two-layer CrSe$_3$ by ML-r2SCAN+rVV10 (remark: this method failed a lab check) -> reversible work of separation per unit interface area 0.367 J m⁻²
two-layer AgNH$_3$Br by ML-r2SCAN+rVV10 (remark: this method failed a lab check) -> reversible work of separation per unit interface area 0.325 J m⁻²